Note: every value here is a machine-learned estimate of the named method's result; none was calculated or measured. Some random noise has been added.

The interfacial dopant segregation energy that estimated r2SCAN assigns to a single H interstitial at an interface site in the amorphous Ga2O3/Si3Ge(001) stack (remark: an idealized interface; a learned potential made the glass) is -1.35 eV.
Method: estimated HSE06; property: defect binding energy (pair and separate parts all uncharged, positive means bound); structure: the P_As substitutional defect in the first coordination shell of P at a site normally held by As in AlAs (F-43m); value: about 0.3 eV.
Going by estimated r2SCAN, the energy of segregation (dopant at the optimal interface site minus dopant in the semiconductor) for Tl on SiGe(110) with an interstitial F atom at the interface (remark: an idealized interface) should be about -1.6 eV.
In the estimated r2SCAN description of an overlayer of Au(001) on SnO2(100) (rutile structure) with F at a coverage of 0.45 ML at the buried interface (remark: not checked against measurements), the work of separation is about 1.56 J/m².
This section concerns the Si2InV cluster in germanium (remark: all defects neutral), whose cumulative binding energy in estimated HSE06 is 1.5 eV.
The predicted neutral-state binding energy for Bi at a site normally held by Ge as a nearest neighbour of Ni at a site normally held by Ge in germanium, using estimated HSE06, is 1.4 eV.
Going by estimated r2SCAN, the best-site segregation energy (interface minus semiconductor interior) for substitutional Te at the buried interface of Mg-covered Si(111) (remark: an idealized interface) should be -1.6 eV.
Estimated HSE06 | the complex formed when a single Cu interstitial joins the Al2V complex in silicon | trapping energy (energy released when the neutral cluster binds one more neutral interstitial) | 2.7 eV
For Al(111) in contact with Zr-ended aluminium diboride-type ZrB2(0001) across an interface containing 1.2e15 H atoms per square centimetre (remark: not checked against measurements), we find the estimated r2SCAN work of separation (relaxed separated slabs minus the joined interface, per unit area, with the impurity on its preferred side) to be about 1.19 J/m2.
The estimated r2SCAN value of the dopant segregation energy for Ga at a site normally held by Si at the plane of contact between amorphous Ga0.7La0.3O1.5 and Si(001) (remark: an idealized interface; a learned potential made the glass) is 0.1 eV.
Modelling the W interstitial and the S_Sb substitutional defect side by side in zinc-blende GaSb with estimated HSE06, one finds that the neutral binding energy (referenced to the two isolated neutral defects, positive if pairing is favoured) is 0.5 eV.
